Task: estimate the ML-r²SCAN result for Co10Cu5Pt3F4 (P-3).
Answer: Drude plasma energy ħΩ_p 3.2 eV

Task: estimate the ML-r²SCAN result for ZrTaNb (I4mm).
Answer: Drude plasma energy ħΩ_p 5.5 eV